Estimates, from a fitted model

# ML-estimated room-temperature thermal conductivity [W/m·K]
CeRh4P12 10
PdBr4 1.7
La0.6Dy1.4O3 3.2
Ti0.7Sn0.3O2 10
Sc2W3S12 2.7
NiAg3Te0.3S3.7 0.42
PtFS [P21/c] 12
Na2SiP2 3.1
Ho3TaFe5RhO16 2.7
La4Lu2Zr3O15 1.9
Tl3SbSe4 0.36
K3VSe4 0.9
KCrTe2 1.9
Sm7DyP12Ru4Rh3 7.5
C0.98Al0.02 555
K0.87Al0.011Ni0.099AsRu1.02 6.1
Sn2Fe3S2 2.1
SrBa2Bi2 1.1
BeSnP2 19
In5Sb3SnO [P1] 1.6
Eu2FeNbO7 2.9
Ba3In3As5 1.3
Sr2.91Ba0.09BiBr0.92O0.06 0.54
Cu2TiO4 [Pbam] 3.4
Li16In3Se2N7 3.8
Cs0.01K0.99F 5.4
RbTlCl2 0.58
Mg2Ge0.54Si0.46 4.0
ScLi3OF4 3.2
CsGd(WO4)2 2.5
SrSe3 1.2
TiCoO 6.9